| formula | symmetry | method | remark | result |
|---|---|---|---|---|
| TiS$_{3}$ monolayer on a Re (10$\bar{1}$0) electrode | - | ML-r2SCAN+rVV10 | - | unrelaxed work of separation W$_{sep}$ 5.09 J m-2 |
| BrCl$_{2}$HK$_{4}$ | P2/m, #10 | ML-r2SCAN+rVV10 | - | bulk elastic modulus 18.0 GPa |
| In (101) [I4/mmm] covered by Li$_{3}$P (10$\bar{1}$0) [P6$_{3}$/mmc], coincidence cell 2 | - | ML-r2SCAN+rVV10 | this method failed a lab check | work of interfacial separation 0.78 J m-2 |
| Ge (110) [Fd$\bar{3}$m]/TiS$_{3}$ (001) [P2$_{1}$/m] stack | - | ML-r2SCAN+rVV10 with HSE06 band edges | - | valence-band edge of the film above that of the substrate 0.65 eV |